K3ScBr6 (R-3) | ML-r2SCAN+rVV10 shifted to the HSE06 gap | E_onset (direct absorption, α = 1/μm): 5.02 eV
MgCdGe2Sb4 (I-4) | ML-r2SCAN+rVV10 shifted to the HSE06 gap | E_onset (direct absorption, α = 1/μm): 0.79 eV
Cs2LiScBr6 (Fm-3m) | ML-r2SCAN+rVV10 shifted to the HSE06 gap | E_onset (direct absorption, α = 1/μm): 4.50 eV
niobia (P2) | ML-r2SCAN shifted to the HSE06 gap | E_onset (direct absorption, α = 1/μm): 4.25 eV
Pa3Te3H3Se2O (P-1) | ML-r2SCAN+rVV10 shifted to the HSE06 gap | E_onset (direct absorption, α = 1/μm): 1.51 eV
Li9Ti2VGe6S18 (C2/m) | ML-r2SCAN shifted to the HSE06 gap | E_onset (direct absorption, α = 1/μm): 1.39 eV
Zn2BrCl3 (C2/m) | ML-r2SCAN+U+rVV10 shifted to the HSE06 gap | E_onset (direct absorption, α = 1/μm): 5.37 eV
C14H4N2O8Ba2 (C2/c) | ML-r2SCAN+rVV10 shifted to the HSE06 gap | E_onset (direct absorption, α = 1/μm): 4.13 eV
Ba2AsBr (R-3m) | ML-r2SCAN+rVV10 shifted to the HSE06 gap | E_onset (direct absorption, α = 1/μm): 1.80 eV
Rb3In2RhO6 (C2/m) | ML-r2SCAN shifted to the HSE06 gap | E_onset (direct absorption, α = 1/μm): 3.70 eV
NaGeIrS4 (Imma) | ML-r2SCAN shifted to the HSE06 gap | E_onset (direct absorption, α = 1/μm): 2.20 eV
Ba2WO(PO4)2 (Cc) | ML-r2SCAN+U shifted to the HSE06 gap | E_onset (direct absorption, α = 1/μm): 2.28 eV
RbNaCeBr6 (P-31c) | ML-r2SCAN+rVV10 shifted to the HSE06 gap | E_onset (direct absorption, α = 1/μm): 2.77 eV
Ag3AlO3 (P-1) | ML-r2SCAN+U shifted to the HSE06 gap | E_onset (direct absorption, α = 1/μm): 2.12 eV
La2HfN2Te2 (I4/mmm) | ML-r2SCAN shifted to the HSE06 gap | E_onset (direct absorption, α = 1/μm): 1.27 eV
SrSb2S4 (Cmcm) | ML-r2SCAN+rVV10 shifted to the HSE06 gap | E_onset (direct absorption, α = 1/μm): 0.86 eV
BaMn(SeO4)2 (R-3) | ML-r2SCAN+U shifted to the HSE06 gap | E_onset (direct absorption, α = 1/μm): 4.91 eV
silver metaborate (I-42d) | ML-r2SCAN shifted to the HSE06 gap | E_onset (direct absorption, α = 1/μm): 3.80 eV
C16H15ReN4O2 (P-1) | ML-r2SCAN+rVV10 shifted to the HSE06 gap | E_onset (direct absorption, α = 1/μm): 3.19 eV
Ba8P3NCl4 (R-3m) | ML-r2SCAN+rVV10 shifted to the HSE06 gap | E_onset (direct absorption, α = 1/μm): 1.77 eV
LiY2MoOsO9 (P21/c) | ML-r2SCAN shifted to the HSE06 gap | E_onset (direct absorption, α = 1/μm): 2.15 eV
K3Zn(NO3)Cl4 (Pnma) | ML-r2SCAN shifted to the HSE06 gap | E_onset (direct absorption, α = 1/μm): 5.78 eV
scandium pyrosilicate (Fd-3m) | ML-r2SCAN shifted to the HSE06 gap | E_onset (direct absorption, α = 1/μm): 5.91 eV
C2H4CuN8O2 (P-1) | ML-r2SCAN+rVV10 shifted to the HSE06 gap | E_onset (direct absorption, α = 1/μm): 3.97 eV
Li3GdO3 (P-1) | ML-r2SCAN shifted to the HSE06 gap | E_onset (direct absorption, α = 1/μm): 5.97 eV
C9F14SrKN3O10 (P-1) | ML-r2SCAN+rVV10 shifted to the HSE06 gap | E_onset (direct absorption, α = 1/μm): 4.72 eV
PaHCl6 (P-1) | ML-r2SCAN+rVV10 shifted to the HSE06 gap | E_onset (direct absorption, α = 1/μm): 4.28 eV
K8Hf2Tl2CdTe10 (P-1) | ML-r2SCAN+rVV10 shifted to the HSE06 gap | E_onset (direct absorption, α = 1/μm): 2.84 eV
Ac(SH)2Br (P21/m) | ML-r2SCAN shifted to the HSE06 gap | E_onset (direct absorption, α = 1/μm): 4.61 eV
EuNa2SiSe4 (I222) | ML-r2SCAN shifted to the HSE06 gap | E_onset (direct absorption, α = 1/μm): 2.44 eV
K2Bi(BrO3)5 (Aem2) | ML-r2SCAN shifted to the HSE06 gap+SOC | E_onset (direct absorption, α = 1/μm): 4.46 eV
KPbYCl6 (P-31c) | ML-r2SCAN shifted to the HSE06 gap+SOC | E_onset (direct absorption, α = 1/μm): 4.87 eV